ML-r2SCAN meta-GGA predicts that CrBi14Te (space group P4/mmm, #123) has a predicted bandgap of 0.00 eV. ML-TASK predicts that ScIn7Al24P32 (space group P-43m, #215) has a predicted bandgap of 2.60 eV. ML-r2SCAN meta-GGA gives TlCuZn10S12 (space group P3, #143) a predicted bandgap of 0.68 eV. ML-r²SCAN+rVV10 predicts that TlNi2Se3 (space group P-3m1) has a predicted bandgap of 0.08 eV. ML-r2SCAN meta-GGA gives SrYIn5 (space group P4/mmm) a predicted bandgap of 0.00 eV. ML-r2SCAN meta-GGA predicts that Ca4Ga5As (space group P-3m1, #164) has a predicted bandgap of 0.00 eV. ML-r2SCAN meta-GGA gives Ra12Ca8Np2Sn3Bi3Sb2 (space group I4mm, #107) a predicted bandgap of 0.00 eV. ML-r2SCAN meta-GGA gives Cd2SnGe2Te3Se2 (space group P3m1, #156) a predicted bandgap of 0.90 eV. ML-r2SCAN meta-GGA predicts that BaSr2Ti2VN6 (space group P21/m, #11) has a predicted bandgap of 0.00 eV. ML-r2SCAN meta-GGA predicts that BaSr6Ca6 (space group P6/mmm, #191) has a predicted bandgap of 0.00 eV. ML-r2SCAN meta-GGA gives BaGaSn3 (space group C2, #5) a predicted bandgap of 0.00 eV. ML-r²SCAN+U+rVV10 gives Rb15Mn2Co3I25 (space group Pnma, #62) a predicted bandgap of 1.96 eV. ML-r2SCAN meta-GGA gives Al32O47 (space group C2, #5) a predicted bandgap of 4.46 eV. ML-r2SCAN meta-GGA predicts that K6TeO6 (space group Cm, #8) has a predicted bandgap of 2.29 eV. ML-r2SCAN meta-GGA predicts that Ta10Te6Pd5 (space group C2/c, #15) has a predicted bandgap of 0.00 eV. ML-r2SCAN meta-GGA predicts that Sr3La2UN6 (space group C2/m, #12) has a predicted bandgap of 1.34 eV.